PbTi₃O₇ (001) on top of B₆O (0001) was studied in ML-r2SCAN+rVV10 with HSE06 band edges, where its valence band discontinuity ΔEv (positive if higher in PbTi₃O₇) equals -0.17 eV.
Sr2Ca4Sn3Se3S9 in P-1 was studied in ML-r2SCAN+rVV10 (remark: without LO-TO splitting), where its highest-frequency Γ mode without LO–TO splitting equals 373 cm^-1.